Estimated by a model fitted to DFT

surrogate hybrid DFT (HSE06) predicts that the Ta-Zn pair (Ta_In–Zn_Ga) in CuAu-type In0.5Ga0.5As (chemically ordered alloy) (remark: shallow levels aren't counted) has a transition level ε(0/1+) measured from the VBM of 0.6 eV. estimated hybrid DFT (HSE06) gives the Cl-Cl pair (Cl_C–Cl_C) in 4H-SiC a binding energy (positive means attraction) for Cl_C• + Cl_C•• → (Cl_C-Cl_C)••• of 0.07 eV. estimated hybrid DFT (HSE06) predicts that Fe migration by the interstitial mechanism in ZrSiO4 (space group I41/amd) (zircon-type, charge +2) has a migration barrier of 0.51 eV. ML-hybrid DFT (HSE06) predicts that Hf on Ga's site next to interstitial Cl in beta-Ga2O3 (space group C2/m) has a binding energy (positive means attraction) for neutral pair from neutral constituents of 1.45 eV. ML-hybrid DFT (HSE06) predicts that the Se-vacancy pair (Se_C–V_C) in cubic diamond (C) (remark: shallow levels aren't counted) has a transition level ε(0/1+) measured from the VBM of 1.09 eV. estimated hybrid DFT (HSE06) gives a vacancy of O next to interstitial Li in cubic Y2O3 (space group Ia-3) a binding energy (positive means attraction) for neutral pair from neutral constituents of 0.78 eV. ML-predicted hybrid DFT (HSE06) gives Na on Hf's site next to Sn on Hf's site in monoclinic HfO2 (space group P21/c) a binding energy (positive means attraction) for Na_Hf× + Sn_Hf× → (Na_Hf-Sn_Hf)× of 0.31 eV. surrogate hybrid DFT (HSE06) predicts that diffusion of the Mn_Ga-V_Ga complex in zinc-blende GaP (space group F-43m, no. 216) (+1 charge state) has a migration barrier of 2.29 eV. surrogate hybrid DFT (HSE06) predicts that diffusion of the As_Sc-V_Sc complex in bixbyite Sc2O3 (space group Ia-3, no. 206) (-1 charge state) has a migration barrier of 2.62 eV. surrogate hybrid DFT (HSE06) gives Al on Hf's site next to Fe on Hf's site in HfSiO4 (space group I41/amd) (remark: shallow levels aren't counted) a transition level ε(3-/2-) measured from the VBM of 4.6 eV. estimated hybrid DFT (HSE06) predicts that diffusion of interstitial Zn in zinc-blende AlAs (space group F-43m, no. 216) (neutral) has a migration barrier of 0.79 eV. estimated hybrid DFT (HSE06) predicts that the Cl-F pair (Cl_P–F_P) in zinc-blende InP (remark: shallow levels aren't counted) has a transition level ε(0/1+) measured from the VBM of 1.24 eV.